Surrogate-model predictions

* cubic SiGe(110)/cubic BP(110) junction: ML-r²SCAN+rVV10 interface separation energy 2.1 J m⁻²
* Co(0001) on HfGeO4(112) (scheelite structure): ML-r²SCAN+rVV10 (remark: this method failed a lab check: a work of adhesion's change between two substrates) work of interfacial separation per unit area 1.9 J m⁻²
* R32 Ni3S2(10-11) on Cmc21 BaZnF4(010): ML-r²SCAN+rVV10 (remark: this method failed a lab check: work of separation) interface separation energy 0.4 J m⁻²
* cubic YIr2(110)/cubic CdF2(110) junction: ML-r²SCAN+rVV10 (remark: this method failed a lab check: work of separation) interface separation energy 2.5 J m⁻²
* hexagonal WSe2(0001)/tetragonal BaWO4(101) junction: ML-r²SCAN+rVV10 interface separation energy 0.3 J m⁻²
* F-43m VFeSb(110) on I41/amd ThCl4(101): ML-r²SCAN+rVV10 interface separation energy 0.7 J m⁻²
* Pm-3m HfRu(100) on P42/mnm SnO2(100): ML-r²SCAN+rVV10 (remark: this method failed a lab check: work of separation) interface separation energy 5 J m⁻²
* cubic HoTl(111)/hexagonal GaN(10-10) junction: ML-r²SCAN+rVV10 (remark: this method failed a lab check: work of separation) interface separation energy 2.2 J m⁻²
* cubic FeRh(111)/hexagonal YCu5(11-21) junction: ML-r²SCAN+rVV10 interface separation energy 3.2 J m⁻²
* P42/mnm TaO2(110) on Pm-3m ScAl3(111): ML-r²SCAN+rVV10 interface separation energy 1.9 J m⁻²
* P-6m2 LiPd(10-11) on Fm-3m Co2MnSi(110): ML-r²SCAN+rVV10 interface separation energy 2.9 J m⁻²
* orthorhombic TiSi(210)/CaFe2O4-type SrIn2O4(001) junction: ML-r²SCAN+rVV10 (remark: this method failed a lab check: work of separation) interface separation energy 1.5 J m⁻²
* ZnF2(100)–Be(0001) interface: ML-r²SCAN+rVV10 (remark: this method has passed no lab check, and failed one on pairs that react) work of interfacial separation per unit area 1.3 J m⁻²
* monoclinic Ni3Sn4(100)/tetragonal Ba4Sb2O(001) junction: ML-r²SCAN+rVV10 (remark: this method failed a lab check: work of separation) interface separation energy 1.5 J m⁻²
* tetragonal InBi(001)/fcc Ac(111) junction: ML-r²SCAN+rVV10 interface separation energy 1.5 J m⁻²
* hexagonal Hf5Ge3(0001)/hexagonal Hf5Si3(0001) junction: ML-r²SCAN+rVV10 interface separation energy 4.6 J m⁻²
* cubic YSb(100)/cubic LaNi2(111) junction: ML-r²SCAN+rVV10 interface separation energy 1.5 J m⁻²
* polar orthorhombic hafnia-type HfO2(100)–Sc(0001) interface: ML-r²SCAN+rVV10 (remark: this method failed a lab check: a work of adhesion's change between two substrates) work of interfacial separation per unit area 2.4 J m⁻²
* Au(001) on Al2SiO5(001) (andalusite structure): ML-r²SCAN+rVV10 (remark: this method failed a lab check: a work of adhesion's change between two substrates) work of interfacial separation per unit area 0.7 J m⁻²
* cubic C(110)/monoclinic TiS3(001) junction: ML-r²SCAN+rVV10 interface separation energy 1.2 J m⁻²
* hexagonal WC(10-10)/rhombohedral Bi4Te3(10-11) junction: ML-r²SCAN+rVV10 (remark: this method failed a lab check: work of separation) interface separation energy 1.3 J m⁻²
* cubic LaP(100)/trigonal BaMg2P2(10-11) junction: ML-r²SCAN+rVV10 interface separation energy 1 J m⁻²
* fcc Rh(100)/orthorhombic SrCO3(101) junction: ML-r²SCAN+rVV10 (remark: this method failed a lab check: work of separation) interface separation energy 0.8 J m⁻²
* tetragonal CuAu(110)/monoclinic Ta2Te3(20-1) junction: ML-r²SCAN+rVV10 interface separation energy 1 J m⁻²